| Crystal | Functional | Remark | Result |
|---|---|---|---|
| amorphous SmGaO3 on InP | ML-r²SCAN with hybrid band edges | a learned potential made the glass; this method failed a lab check; 4f levels left out | conduction band lineup (SmGaO3 measured from InP) 1.69 eV |
| interface between a-Zr0.7Si0.3O2 and Si | ML-r²SCAN with hybrid band edges, after melting in r²SCAN | this method failed a lab check | conduction band lineup (Zr0.7Si0.3O2 measured from Si) 1.43 eV |
| interface between a-Sc0.9Ti0.1O1.55 and Si | ML-r²SCAN with hybrid band edges | a learned potential made the glass; this method failed a lab check | conduction band lineup (Sc0.9Ti0.1O1.55 measured from Si) 1.26 eV |
| interface between a-Ca0.7Be0.3O and 4H-SiC | ML-r²SCAN with hybrid band edges | a learned potential made the glass; this method failed a lab check | conduction band lineup (Ca0.7Be0.3O1 measured from 4H-SiC) -0.12 eV |
| interface between a-Sc0.9Ta0.1O1.6 and InGaP2 | ML-r²SCAN with hybrid band edges | a learned potential made the glass; this method failed a lab check | conduction band lineup (Sc0.9Ta0.1O1.6 measured from InGaP2) 1.86 eV |
| interface between a-Y0.9Ga0.1O1.5 and 1L-WSe2 | ML-r²SCAN with hybrid band edges | a learned potential made the glass; this method failed a lab check | conduction band lineup (Y0.9Ga0.1O1.5 measured from WSe2) 2.53 eV |
| amorphous Al0.8La0.2O0.91N0.39 on 4H-SiC | ML-r²SCAN with hybrid band edges | a learned potential made the glass; this method failed a lab check | conduction band lineup (Al0.8La0.2O0.91N0.39 measured from 4H-SiC) 0.67 eV |
| interface between a-Dy0.7Pr0.3O1.5 and 1L-MoS2 | ML-r²SCAN with hybrid band edges | a learned potential made the glass; this method failed a lab check; 4f levels left out | conduction band lineup (Dy0.7Pr0.3O1.5 measured from MoS2) 3.41 eV |